Read every value below as a machine-learned estimate of what the stated method would give, not as a calculation or measurement. Some random noise has been added.

For reference, the ML-estimated HSE06 neutral binding energy (referenced to the two isolated neutral defects, positive if pairing is favoured) for Fe at a site normally held by Si and the Ag_i defect on neighbouring sites in silicon is 2.45 eV.
Q: What is the ML-estimated HSE06 trapping energy (energy released when the neutral cluster binds one more neutral interstitial) for the F_i defect trapped by the Ga2V cluster in germanium? A: 2.64 eV.
In the ML-estimated HSE06 description of the nearest-neighbour pair of interstitial H and one Ti atom in an interstitial position in Si, the pair binding energy (neutral charge states, negative if unbound) is 1.4 eV.
ML-estimated HSE06 puts the interstitial-to-cluster binding energy for an interstitial Fe atom bound to a monovacancy with three Al substituted in its first shell in silicon (remark: all defects neutral) at about 2.56 eV.
Note that the ML-estimated HSE06 total cluster binding energy for the vacancy-centred PS2V cluster in Ge (remark: all defects neutral) is 5.5 eV.
At the ML-estimated HSE06 level, the interstitial trapping energy for Ge containing the Fe_i defect attached to a vacancy with three As on neighbouring lattice sites (remark: all defects neutral) is about 3.3 eV.
The ML-estimated HSE06 functional places the pairwise binding energy for Ba on a host lattice site directly beside Na at an interstitial site in Ge (Fd-3m) (remark: all defects neutral) at 1.7 eV.
As for the Co interstitial with Al occupying one Si site as its nearest neighbour in SiGe (F-43m), the defect binding energy (pair and separate parts all uncharged, positive means bound) with ML-estimated HSE06 comes out at about 1.08 eV.
Turning to a defect pair in SiGe, ordered as zinc blende (the real alloy is random) with the Br-on-Si substitution next to an interstitial Hf atom, the ML-estimated HSE06 neutral binding energy (referenced to the two isolated neutral defects, positive if pairing is favoured) amounts to 2.5 eV.
The table lists the ML-estimated HSE06 trapping energy (energy released when the neutral cluster binds one more neutral interstitial) for a vacancy with one C on neighbouring lattice sites in germanium with Li at an interstitial site attached as about 2.9 eV.
With exchange and correlation described by ML-estimated HSE06, the attachment energy (one extra neutral interstitial joining a neutral cluster, positive if bound) for the Zn_i defect added to a vacancy whose nearest neighbours include four N in germanium is about 2.2 eV.
ML-estimated HSE06 binding energy (energy released when two neutral defects form a neutral pair) for As at a site normally held by Si with the Br-on-Si substitution as its nearest neighbour in SiGe, ordered as zinc blende (the real alloy is random): 0.59 eV.
ML-estimated HSE06 puts the defect-defect binding energy for interstitial Mn trapped at a vacancy in Si (remark: all defects neutral) at 3.2 eV.
Property: interstitial detachment energy (cost of moving the added interstitial far from the cluster, all species neutral); system: an extra Au atom between lattice sites held at a vacancy decorated with two S on adjacent substitutional sites in Si; ML-estimated HSE06 value: 4.09 eV.
The ML-estimated HSE06 data give the binding energy (neutral pair relative to its separate neutral parts, positive if bound) for Al at a site normally held by Si as a nearest neighbour of a substitutional Sb atom in silicon as about 1.5 eV.
Within ML-estimated HSE06, the neutral-state binding energy for a complex of an interstitial N atom and S at a site normally held by Si at nearest-neighbour separation in Si (Fd-3m) comes to 1.59 eV.
For the Mn_Ge substitutional defect next to Ag at an interstitial site in SiGe (F-43m), ML-estimated HSE06 gives the neutral-pair binding energy as about 2.1 eV.
Estimated total vacancy-dopant binding energy for a vacant site bordered by three N and one Se in substitutional positions in Ge (remark: all defects neutral) (ML-estimated HSE06): 7.36 eV.
